Surrogate-model predictions

When a palladium–iron defect pair (Pd_Si–Fe_Si) in c-Si is calculated with ML-HSE06 (remark: shallow levels aren't counted), the trap level E_t − E_v (+2/+1) is 0.06 eV.

When an indium–carbon defect pair (In_Hf–C_O) in polar orthorhombic HfO2 [Pca21] is calculated with estimated HSE06, the binding energy for neutral defects (positive = bound) is 3.11 eV.

When a tin–silicon defect pair (Sn_Al–Si_Al) in theta-Al2O3 [C2/m] is calculated with ML-HSE06, the binding energy for Si_Al (q = +1) + Sn_Al (q = -1) ⇌ (Si_Al–Sn_Al) (q = 0) (positive = bound) is 0.81 eV.

We ran estimated HSE06 on a gallium–silver defect pair (Ga_Si–Ag_Si) in 4H-SiC and found that its binding energy for E_F at the VBM (positive = bound) is 0.26 eV.